Estimates, from a fitted model

# ML-estimated average volume per atom [Å^3]; ML-estimated formation enthalpy [eV per atom]
YbCd2 = 25.6 -0.35
V2Fe3Ge3O12 = 10.71 -2.00
K2CaN = 34.5 -0.35
Ba4FeNbO8 = 15.80 -2.93
Gd12Fe2Cu2P11 = 21.3 -1.36
Co0.75Ni0.25Bi3 = 25.9 0.04
MnAsH7C3NO5 (P21/c) = 10.23 -0.76
SnH4C5N3O2 = 11.82 -0.20
Na3TlF6 = 13.86 -2.57
Ca0.4P0.6Pt = 16.91 -0.89
ordered As0.8Sb0.2Sr = 31.1 -1.16
Al2H4Si2Br2O9F2 = 12.06 -2.28
TiVF6 = 13.99 -3.43
Li2SnIrS4 = 20.0 -0.89
Tb9Sb5N5 = 22.4 -1.46
Rb4P2O7 = 18.30 -2.55
PHO2F2 = 12.63 -2.18
WSr3S2O4 = 18.01 -2.67
LiZrSN (Pnma, no. 62) = 14.82 -1.74
CuH9Ga0.24C3.76SCl (P2_1/c, no. 14) = 10.76 -0.13
Na5Rh2MnF15 = 12.63 -2.51
Cs4Na3Ti3MnF21 = 16.30 -3.39
K2InSi3HO9 = 13.64 -2.62
MnAgP2O7 = 11.88 -2.11
SmIO = 24.8 -2.99
K2In3CuS6 (C2/c, no. 15) = 25.6 -0.96
Rh4S4Cl3O4F2 = 17.29 -0.95
Ca2TiGe4H2Sb2O16 = 12.87 -2.12
MnTe4Ir (Pmn2_1, no. 31) = 25.0 -0.35
Ce3Cu4Ge4 (Immm, no. 71) = 19.14 -0.64
Ba2Si2PO8 = 14.89 -3.26
Zr0.82Y0.18O1.893 = 12.01 -3.80